CuAu6Ga (space group I4/mmm, tetragonal) by ML-r2SCAN meta-GGA -> ω_p 7.29 eV
Tl3Ir gate electrode on ZrO2 by ML-r2SCAN meta-GGA (remark: a learned potential made the glass; this method failed a lab check) -> metal gate effective work function 3.92 eV
SrPd(WO3)2 (space group C2/c, monoclinic) by ML-r2SCAN meta-GGA -> high-frequency relative permittivity 5.81
InGaP2(110) contacted by Pd2Ga by ML-r²SCAN with HSE06 band edges (remark: this method failed a lab check) -> E_c − E_F at the interface 0.91 eV
LaTi6S8 (space group R-3, rhombohedral), neutral S vacancy, S-rich by ML-r2SCAN meta-GGA -> ΔE_f 4.22 eV
amorphous B0.5Ti0.5O1.07N0.46 on 4H-SiC by ML-r²SCAN with hybrid band edges (remark: a learned potential made the glass; this method failed a lab check) -> conduction band offset (B0.5Ti0.5O1.07N0.46 relative to 4H-SiC) -0.03 eV
TaTe (space group I41md) by ML-r²SCAN+rVV10 -> shear modulus 57 GPa
CaSc2GaZrN5 (space group P3m1) by ML-r2SCAN meta-GGA -> estimated band gap 0.76 eV
PbHfO3–SrxPb1−xTiO3 (x = 0.5) heterointerface, (001) orientation, at the in-plane lattice constant of KTaO3 by an ML model of a dielectric-dependent hybrid with spin–orbit coupling (remark: this method failed a lab check) -> valence band offset (PbHfO3 relative to Sr0.5Pb0.5TiO3) -0.20 eV
Ti2MoFe(001) surface (space group P4/mmm, tetragonal) by an ML model of the study of adsorption in HSE06+D4 (starting from r²SCAN's structures) -> H* adsorption energy ΔE_ads (hybrid DFT, HSE06+D4) -1.04 eV
Sm2YAu3Sb4 (space group I-42d) by ML-r2SCAN meta-GGA -> formation enthalpy -0.94 eV/atom
Sc7TeS7 (space group I4mm, tetragonal) by ML-r2SCAN meta-GGA -> estimated band gap 0.00 eV
CsI (space group Pm-3m) by ML-r²SCAN+rVV10 -> estimated band gap 4.49 eV
cubic ZnSe(110)/tetragonal CuAlSe2(110) heterointerface by ML-r²SCAN+rVV10 with HSE06 band edges -> valence band offset (ZnSe relative to CuAlSe2) -0.45 eV
Cu8Ge (space group Cmcm, orthorhombic) by ML-r2SCAN meta-GGA -> electrical resistivity at 300 K 6.0 μΩ·cm
ordered Ta0.0625Nb0.9375Ge(241) surface (space group Cmm2, orthorhombic) by ML-r2SCAN meta-GGA -> surface energy 1.60 J/m²
ZnO(000-1) contacted by HfSi2 by ML-r2SCAN meta-GGA -> interface energy per unit area -3.13 J/m²
CsKSe5 (space group Cm, monoclinic) by ML-HSE06 hybrid DFT -> estimated band gap 1.41 eV
SrCu2Ga2(104) surface (space group I4/mmm, tetragonal) by ML-r2SCAN meta-GGA -> surface energy 0.94 J/m²
BaCuScS3 (space group Cmcm, orthorhombic) by ML-r2SCAN meta-GGA -> mean κ_lat at room temperature with no phonon–isotope scattering (r2SCAN phonon BTE) 3.06 W/m·K
BaSrPt2Se6 (space group P21212, orthorhombic) by ML-HSE06 hybrid DFT -> estimated band gap 1.24 eV
LiMg2InS4 (space group I-42m, tetragonal), interchange of one Li atom and one Mg atom, charge: 0 by ML-r2SCAN meta-GGA -> E_f (close antisite pair) 0.49 eV
NiMnO2 (space group Fd-3m, cubic) by ML-r²SCAN+U -> m_h* 2.01 m_0
Cs6Pu6NiO23 (space group P-1) by ML-r2SCAN meta-GGA -> electron band mass 5.8 m_0